Q: What does ML-r2SCAN meta-GGA give for monoclinic Ca2Ir2Ga in C2/c, No. 15?
A: The bulk modulus is 95 GPa.

Q: What does ML-r2SCAN meta-GGA give for orthorhombic LaHfCu4Ge2B2 in Pmn21, No. 31?
A: The bulk modulus is 135 GPa.

Task: estimate the ML-r2SCAN meta-GGA result for trigonal Mn3Nb5Cr8RuW2 in P-3m1, No. 164.
Answer: bulk modulus 191 GPa

Task: estimate the ML-r2SCAN+U result for rhombohedral MgTi4Be7O16 in R-3m, No. 166.
Answer: bulk modulus 198 GPa